A fitted model's guesses for materials that may not exist:

Crystal & Symmetry & Method & Result \\
\hline
LiZnPS4 & I-4 & ML-DFT-HSE06 & electronic permittivity 4.39 \\
AlBe$_3$RuB & R3m & ML-DFT-r2SCAN & electronic permittivity by r2SCAN 19.9 \\
HgSrCl$_4$ & I4$_1$/a & ML-DFT-r2SCAN & electronic permittivity by r2SCAN 3.43 \\
Zn$_8$Ra$_2$Te$_7$H$_{28}$N$_{16}$ & P2$_1$ & ML-DFT-r2SCAN & electronic permittivity 4.24 \\
FeSF & P4/nmm & ML-DFT-r2SCAN & electronic permittivity 9.1 \\
CaBi2HfO6 & R3 & ML-DFT-r2SCAN & electronic permittivity 5.02 \\
TiAgIO$_6$ & P312 & ML-DFT-HSE06 & electronic permittivity 4.19 \\
SbS$_2$ & C2/m & ML-DFT-HSE06 & electronic permittivity 10.2 \\